* RbDyS2(0001) (R-3m)/ZnS(110) (F-43m) interface: ML-r²SCAN+rVV10 (remark: this method failed a lab check) separation work 0.16 J/m2
* Bi6YLaS12 (C2/c): ML-HSE high-frequency dielectric constant 9.0
* Ir3In on amorphous Al2O3 with 2 O/nm² between them: ML-r²SCAN (remark: a learned potential made the glass; this method failed a lab check) effective work function 4.98 eV
* LaSb (lanthanum antimonide) (I4/mmm), (110) facet: ML-r²SCAN+rVV10 vacuum work function 3.68 eV
* InSb/In0.5Al0.125Ga0.375As on GaSb(001): ML-HSE06 + spin-orbit coupling (remark: this method failed a lab check) conduction band offset Ec(In0.5Al0.125Ga0.375As) − Ec(InSb) -0.56 eV
* AlAg4Mg2As (01-18) surface (R-3m): ML-r²SCAN vacuum work function 4.25 eV
* PbZnB2O6 (P2/c): ML-r²SCAN+rVV10 bulk modulus B0 153 GPa
* MgZn2O3 (P21/c), (010) surface: ML-r²SCAN VBM depth below vacuum 5.61 eV
* SrAuIn (P-62m): ML-r²SCAN bulk modulus B0 54 GPa
* Sr9Ge3O2 (P-3m1): ML-r²SCAN bulk modulus B0 40.4 GPa
* In0.5625Al0.1875Ga0.25As0.625P0.375/MgSe heterostructure, strained to InP (110): ML-HSE06 + spin-orbit coupling (remark: this method failed a lab check) valence band offset Ev(In0.5625Al0.1875Ga0.25As0.625P0.375) − Ev(MgSe) 1.72 eV
* Ce2SrTe4 (Fd-3m), Gd on Ce's site: ML-HSE (remark: further charges may be stable; 4f levels left out) (0/−1) acceptor level above the valence band 1.64 eV
* Ir2Y3N4 (Pmma): ML-r²SCAN bulk modulus B0 189 GPa
* Cd3TeS2 (110) surface (Cmc21): ML-r²SCAN+rVV10 specific surface energy 0.43 J/m2
* TcMn3 (210) surface (Fm-3m): ML-r²SCAN specific surface energy 2.16 J/m2
* Pd3Rb2S4 (Fddd): ML-r²SCAN+rVV10 effective mass of holes 2.30 m_e